Machine-learning estimates, not calculations

crystal & method & remark & W$_{sep}$ [J/m2] \\
\hline
hexagonal PdTe(0001)/cubic YH$_{2}$(110) & estimated r2SCAN+rVV10 & - & 2.41 \\
cubic Nb$_{3}$Sn(100)/α-Pt$_{2}$Si(100) & estimated r2SCAN+rVV10 & - & 3.81 \\
P63/mmc Pt2B(0001) on P63/mcm Sc5Si3(0001) & estimated r2SCAN+rVV10 & - & 3.86 \\
L21 Co$_{2}$FeAl(110)/trigonal BeF$_{2}$(01-11) & estimated r2SCAN+rVV10 & this method failed a lab check: work of separation & 0.7 \\
tetragonal YB$_{4}$(100)/orthorhombic PtGe(011) & estimated r2SCAN+rVV10 & - & 2.34 \\
cubic MgAu(100)/cubic TiIr$_{3}$(110) & estimated r2SCAN+rVV10 & - & 3.58 \\
Pnma LaInO3(110) on P-3m1 Ba5Nb4O15(0001) & estimated r2SCAN+rVV10 & - & 1.17 \\
P63/mmc Ta4AlC3(0001) on F-43m AlAs(111)B & estimated r2SCAN+rVV10 & this method failed a lab check: work of separation & 3.34 \\
tetragonal MnIr(101)/hexagonal Nb$_{2}$GaC(0001) & estimated r2SCAN+rVV10 & - & 5.02 \\
cubic V$_{3}$Sn(100)/trigonal SrSb$_{2}$O$_{6}$(10-12) & estimated r2SCAN+rVV10 & this method failed a lab check: work of separation & 3.17 \\
MoSi2-type OsAl$_{2}$(001)/ferroelectric orthorhombic ZrO$_{2}$(100) & estimated r2SCAN+rVV10 & - & 2 \\
cubic CoSi(100)/cubic SrPd$_{2}$(100) & estimated r2SCAN+rVV10 & - & 2.58 \\
cubic LaCd(111)/tetragonal CoSn$_{2}$(100) & estimated r2SCAN+rVV10 & - & 2.59 \\
Cmcm CsCuO(100) on I-42d SiO2(001) & estimated r2SCAN+rVV10 & - & 2.41 \\
hexagonal Ho(10-10)/orthorhombic Hf$_{3}$AlN(021) & estimated r2SCAN+rVV10 & - & 3.27 \\
fcc Th(111)/tetragonal Cu$_{2}$ZnSiTe$_{4}$(001) & estimated r2SCAN+rVV10 & this method failed a lab check: work of separation & 1.64 \\